| compound | symmetry | case | functional | remark | defect formation energy E^f for a mid-gap Fermi level [eV] |
|---|---|---|---|---|---|
| Al2OSe2 | P21/c, no. 14 | point defect V_{Al}, in the growth that favours it most | ML-r2SCAN with HSE06 band edges | further charges may be stable | 2.33 |